Calculated results with some random noise added

We ran approximate HSE06 on a carbon–nitrogen defect pair (CO–NO) in corundum (Al₂O₃) and found that its transition level above valence band (0/-1) is 3.7 eV.
When Al on Hf's site next to Si on Hf's site in HfO2 (space group Pca21) is calculated with approximate HSE06, the binding energy (positive if they attract) (Al_Hf(-1) + Si_Hf(0) → Al_Hf–Si_Hf(-1)) is 0.74 eV.
When a sodium–vacancy defect pair (NaCa–VF) in fluorite CaF₂ is calculated with approximate HSE06, the binding energy (positive if they attract) (Na_Ca(0) + v_F(+1) → Na_Ca–v_F(+1)) is 0.23 eV.
We ran approximate HSE06 on Ca on Al's site next to Ca on Al's site in wurtzite AlN (space group P63mc) and found that its transition level above valence band (-1/-2) is 1.33 eV.
We ran approximate HSE06 on an iron–vacancy defect pair (FeGa–VN) in wurtzite GaN and found that its binding energy (positive if they attract) (Fe_Ga(0) + v_N(+2) → Fe_Ga–v_N(+2)) is 0.09 eV.
When a fluorine–nitrogen defect pair (FO–NO) in cubic O₃Sc₂ is calculated with approximate HSE06, the binding energy (positive if they attract) (F_O(+1) + N_O(-1) → F_O–N_O(0)) is 0.8 eV.
We ran approximate HSE06 on Ga on Zr's site next to Sc on Zr's site in monoclinic ZrO2 (space group P21/c) and found that its binding energy (positive if they attract) (Ga_Zr(-1) + Sc_Zr(-1) → Ga_Zr–Sc_Zr(-2)) is 0.09 eV.
When a germanium–silicon defect pair (Ge_Si–Siᵢ) in c-Si is calculated with approximate HSE06, the transition level above valence band (+2/0) is 0.55 eV.
When Ta on Hf's site next to interstitial H in HfZrO4 (space group Pc) (an ordered alloy) is calculated with approximate HSE06 (remark: some electrons of Ta_Hf–H_i(-5) may be the host's own; Ta_Hf–H_i(-5) may not be converged; some electrons of Ta_Hf(-4) may be the host's own), the binding energy (positive if they attract) (Ta_Hf(-4) + H_i(-1) → Ta_Hf–H_i(-5)) is 0.28 eV.
We ran approximate r2SCAN on the niobium–vacancy pair moving on the germanium sublattice in GeO₂ (space group P4₂/mnm) (rutile, charge state -3) and found that its migration barrier (along [0 0 1]) is 4.14 eV.
When Si on N's site in β-Si3N4 (space group P63/m) is calculated with approximate HSE06, the transition level above valence band (+1/-1) is 3.66 eV.
We ran approximate HSE06 on Fᵢ migration in CSi (space group P6₃mc) (4H, charge state +1) and found that its migration barrier (within the (0 0 1) plane) is 1.93 eV.
When the gallium–vacancy pair (GaGe–VGe) in diamond-cubic Ge is calculated with approximate HSE06, the binding energy (positive if they attract) (Ga_Ge(-1) + v_Ge(0) → Ga_Ge–v_Ge(-1)) is 0.59 eV.
We ran approximate HSE06 on Re on W's site next to a vacancy of W in 2H-WSe2 (space group P63/mmc) (remark: at or just beyond a band edge in HSE06) and found that its transition level above valence band (-2/-3) is 1.26 eV.